Estimated by a model fitted to DFT

ML-predicted HSE06 run on diamond cubic Si in Fd-3m, Pd on Si's site next to interstitial Mn finished: binding energy Eb (neutral defects, > 0 is attractive) = 1.56 eV
ML-estimated HSE06 run on ferroelectric orthorhombic HfO₂, hydrogen–carbon defect pair (Hᵢ–Cᵢ) finished: binding energy Eb (Cᵢ′′ + Hᵢ′ → (Cᵢ–Hᵢ)′′′, > 0 is attractive) = 0.4 eV
ML-predicted HSE06 run on zinc-blende InP in F-43m, interstitial Cl next to interstitial Ni finished: binding energy Eb (Clᵢ′ + Niᵢ× → (Clᵢ–Niᵢ)′, > 0 is attractive) = 0.35 eV
ML-HSE06 run on theta-Al₂O₃, lanthanum–calcium defect pair (La(Al)–Ca(Al)) finished: binding energy Eb (neutral defects, > 0 is attractive) = 0.47 eV
ML-estimated HSE06 run on ZB GaAs, fluorine–copper defect pair (Fᵢ–Cu(Ga)) finished: binding energy Eb (Cu(Ga)′ + Fᵢ• → (Cu(Ga)–Fᵢ)×, > 0 is attractive) = 0.58 eV
ML-predicted HSE06 run on ordered Hf₀.₅Zr₀.₅O₂ in Pc, scandium–beryllium defect pair (Sc(Zr)–Be(Zr)), modeled as an ordered alloy finished: binding energy Eb (Be(Zr)• + Sc(Zr)′ → (Be(Zr)–Sc(Zr))×, > 0 is attractive) = 0.96 eV
ML-estimated HSE06 run on beta-Si₃N₄ in P6₃/m, scandium–iodine defect pair (Sc(Si)–I(N)) finished: binding energy Eb (Fermi energy at the conduction band edge, > 0 is attractive) = -0.21 eV
ML-estimated HSE06 run on monoclinic Ga₂O₃, tungsten–calcium defect pair (W(Ga)–Ca(Ga)) finished: binding energy Eb (Ca(Ga)′ + W(Ga)× → (Ca(Ga)–W(Ga))′, > 0 is attractive) = 0.09 eV
estimated HSE06 run on tetragonal SrTiO₃ in I4/mcm, lanthanum–boron defect pair (La(Sr)–B(Ti)) finished: binding energy Eb (B(Ti)× + La(Sr)• → (B(Ti)–La(Sr))•, > 0 is attractive) = -0.02 eV
ML-estimated HSE06 run on 4H-SiC, complex of vanadium at the silicon position and palladium at the carbon position finished: binding energy Eb (Fermi energy at the valence band edge, > 0 is attractive) = 0.5 eV
ML-predicted HSE06 run on monoclinic ZrO2 in P21/c, F on O's site next to Zn on Zr's site finished: binding energy Eb (neutral defects, > 0 is attractive) = 4.55 eV
ML-HSE06 run on cubic Y₂O₃ in Ia-3, nickel–gallium defect pair (Niᵢ–Ga(Y)) finished: binding energy Eb (Ga(Y)′′ + Niᵢ× → (Ga(Y)–Niᵢ)′′, > 0 is attractive) = 0.99 eV